Estimated by a model fitted to DFT

formula  functional  remark  result
Bi<sub>2</sub>Se<sub>3</sub> (0001) [R-3m]/ZnSnAs<sub>2</sub> (110) [I-42d] interface  ML-r2SCAN+rVV10  -  separation work 0.22 J/m^2
Ir (001)/N-terminated MoN (11−20) (δ-MoN structure) stack  ML-r2SCAN+rVV10  this method has passed no lab check, and failed one on pairs that react  ideal work of separation (W<sub>sep</sub>) 2.75 J/m^2
Fm-3m ThSe(100) on P-3m1 Co2AlSi2(01-11)  ML-r2SCAN+rVV10  -  separation work 2.09 J/m^2
P63/mcm Zr5Si3(0001) on F-43m CdS(111)A  ML-r2SCAN+rVV10  this method failed a lab check: work of separation  separation work 2.51 J/m^2
Im-3m Ta(100) on Pm-3m AuZn(111)  ML-r2SCAN+rVV10  -  separation work 3.57 J/m^2
W (110)/MoB<sub>2</sub> (01−12) (rhombohedral MoB<sub>2</sub> structure) stack  ML-r2SCAN+rVV10  this method has passed no lab check, and failed one on pairs that react  ideal work of separation (W<sub>sep</sub>) 4.45 J/m^2
P-3m1 Co2AlSi2(11-20) on Fd-3m LaRh2(111)  ML-r2SCAN+rVV10  -  separation work 2.76 J/m^2
Hf<sub>2</sub>Si (101) [I4/mcm]/In (101) [I4/mmm] interface  ML-r2SCAN+rVV10  -  separation work 2.32 J/m^2
PrMg (100) [Pm-3m]/Os (10-11) [P6<sub>3</sub>/mmc] interface  ML-r2SCAN+rVV10  -  separation work 3.94 J/m^2
Cu (111) [Fm-3m]/CaO (100) [Fm-3m] interface  ML-r2SCAN+rVV10  this method failed a lab check: work of separation  separation work 0.79 J/m^2
TaS<sub>2</sub> (0001) [P6<sub>3</sub>/mmc]/Pd<sub>2</sub>Ge (10-10) [P-62m] interface  ML-r2SCAN+rVV10  -  separation work 1.23 J/m^2
Tc (10-11) [P6<sub>3</sub>/mmc]/Zr<sub>3</sub>GeO<sub>8</sub> (001) [I-42m] interface  ML-r2SCAN+rVV10  this method failed a lab check: work of separation  separation work 2.08 J/m^2
SiO<sub>2</sub> (100) [P4<sub>1</sub>2<sub>1</sub>2]/CaSnO<sub>3</sub> (10-14) [R-3] interface  ML-r2SCAN+rVV10  -  separation work 2.4 J/m^2
Ta<sub>5</sub>Ge<sub>3</sub> (110) [I4/mcm]/SrMoO<sub>4</sub> (112) [I4<sub>1</sub>/a] interface  ML-r2SCAN+rVV10  this method failed a lab check: work of separation  separation work 1.7 J/m^2
PrCd (111) [Pm-3m]/Co<sub>2</sub>MnSi (110) [Fm-3m] interface  ML-r2SCAN+rVV10  -  separation work 2.84 J/m^2
TiN (100) [Fm-3m]/ThOS (001) [P4/nmm] interface  ML-r2SCAN+rVV10  this method failed a lab check: work of separation  separation work 0.81 J/m^2
P4/mbm YB4(110) on P6/mmm YCo5(10-10)  ML-r2SCAN+rVV10  -  separation work 4.48 J/m^2
TaAs (101) [I4<sub>1</sub>md]/PtSn<sub>2</sub> (111) [Fm-3m] interface  ML-r2SCAN+rVV10  -  separation work 1.44 J/m^2
SiO<sub>2</sub> (101) [I-42d]/Na<sub>2</sub>Te (111) [Fm-3m] interface  ML-r2SCAN+rVV10  -  separation work 1.37 J/m^2
P63/mmc Sr(10-10) on Im-3m V(100)  ML-r2SCAN+rVV10  -  separation work 1.53 J/m^2
P63/mmc PtSb(10-10) on F-43m AlAs(110)  ML-r2SCAN+rVV10  this method failed a lab check: work of separation  separation work 1.35 J/m^2
TiSi<sub>2</sub> (010) [Fddd]/Er (0001) [P6<sub>3</sub>/mmc] interface  ML-r2SCAN+rVV10  -  separation work 3.07 J/m^2
C2/m BaBiO3(111) on Pm-3m Na3OCl(110)  ML-r2SCAN+rVV10  -  separation work 1.02 J/m^2
Pm-3m TbHg(111) on Fd-3m LaRu2(111)  ML-r2SCAN+rVV10  -  separation work 3.36 J/m^2
P-3m1 La2O3(0001) on Ibam Ba2ZnSb2(110)  ML-r2SCAN+rVV10  -  separation work 0.55 J/m^2
HfMo<sub>2</sub> (111) [Fd-3m]/YMg (111) [Pm-3m] interface  ML-r2SCAN+rVV10  -  separation work 4.05 J/m^2
I41/amd Sn(101) on Pnma PdGe(111)  ML-r2SCAN+rVV10  -  separation work 1.93 J/m^2
LaMg (100) [Pm-3m]/LiH (100) [Fm-3m] interface  ML-r2SCAN+rVV10  this method failed a lab check: work of separation  separation work 0.43 J/m^2
WC (11-20) [P-6m2]/HfO<sub>2</sub> (011) [Pbca] interface  ML-r2SCAN+rVV10  this method failed a lab check: work of separation  separation work 2.38 J/m^2
YGe<sub>3</sub> (010) [Cmcm]/SnS (100) [Pnma] interface  ML-r2SCAN+rVV10  this method failed a lab check: work of separation  separation work 1.37 J/m^2
MoO<sub>2</sub> (100) [P2<sub>1</sub>/c]/TiRu (111) [Pm-3m] interface  ML-r2SCAN+rVV10  -  separation work 3.06 J/m^2
IrSi (101) [Pnma]/RbNdSe<sub>2</sub> (10-14) [R-3m] interface  ML-r2SCAN+rVV10  this method failed a lab check: work of separation  separation work 0.97 J/m^2